Surrogate-model predictions

Task: estimate the estimated r²SCAN+rVV10 result for a film of TiRu (110) on InAs (110) (remark: this method failed a lab check: work of separation).
Answer: W_sep 2.52 J/m^2

Task: estimate the estimated r²SCAN+rVV10 result for a film of ThO2 (111) on Bi4O7 (010).
Answer: W_sep 0.36 J/m^2

Q: What does estimated r²SCAN+rVV10 give for La (111) bonded to wolframite-structured MgWO4 (−111) (remark: this method failed a lab check: a work of adhesion's change between two substrates)?
A: The W_sep is 1.74 J/m^2.

Task: estimate the estimated r²SCAN+rVV10 result for a film of Ti3Se4 (10-10) on Pt3Ge (101).
Answer: W_sep 1.97 J/m^2